Crystal; Functional; Remark; Result
amorphous silicon yttrium oxynitride (Si0.59Y0.41O0.954N0.56); ML-r2SCAN; a learned potential made the glass; estimated gap with tail states 3.5 eV
a-Ta0.49Mg0.4Y0.11Ox; ML-HSE06; a learned potential made the glass; estimated gap with tail states 4.9 eV
amorphous germanium titanium oxide (Ti/(Ge+Ti) = 0.06); ML-HSE06; a learned potential made the glass; estimated gap with tail states 4.9 eV
amorphous silicon magnesium oxynitride (Si0.51Mg0.49O0.771N0.493); ML-HSE06; a learned potential made the glass; estimated gap with tail states 4.0 eV
amorphous Si59Y23Ta18 oxynitride with 25% N; ML-HSE06; a learned potential made the glass; estimated gap with tail states 4.0 eV
amorphous silicon scandium aluminum oxynitride (Si0.52Sc0.25Al0.23O1.28N0.32); ML-r2SCAN; a learned potential made the glass; estimated gap with tail states 3.4 eV
amorphous Y50As50 oxynitride with 11% N; ML-r2SCAN; a learned potential made the glass; estimated gap with tail states 3.3 eV
a-Se0.55As0.26S0.19; ML-r2SCAN+D3; a learned potential made the glass; estimated gap without tail states 1.7 eV
a-Si0.55Sc0.34Sr0.11Ox; ML-r2SCAN; a learned potential made the glass; estimated gap with tail states 4.4 eV
a-Si0.47Ta0.42Mg0.11Ox; ML-r2SCAN; a learned potential made the glass; estimated gap with tail states 3.8 eV
amorphous silicon strontium magnesium oxynitride (Si0.58Sr0.37Mg0.05O1.091N0.326); ML-r2SCAN; a learned potential made the glass; estimated gap with tail states 3.4 eV
a-Ge0.35Te0.31S0.28Ga0.06; ML-r2SCAN+D3; a learned potential made the glass; estimated gap without tail states 1.2 eV